| crystal | symmetry | functional | remark | result |
|---|---|---|---|---|
| Zr₂PTe₂ (2L) | - | ML-r2SCAN+rVV10 | this method failed a lab check | W_sep 0.361 J/m² |
| Y₃HfGa₄Co₂Ir₂ | Amm2 | ML-r2SCAN meta-GGA | - | estimated bandgap energy 0.00 eV |